Estimates, from a fitted model

Columns: ML-estimated band gap [electronvolts]; ML-estimated thermal conductivity [W m⁻¹ K⁻¹]
BCrS9Tm4, 1.58, 1.1
CdO6SSr2, 4.84, 1.9
Ce0.4Gd1.6Br3N, 2.73, 1.2
ZnIn2Se2.7Te1.3, 1.72, 1.8
Ba2Sb1.31As0.69S5, 1.82, 0.68
CuIn0.8Al0.2S2, 1.70, 2.8
La3AlCrS7, 1.48, 1.1
Cl5Na2Pr (Pnma), 6.26, 0.9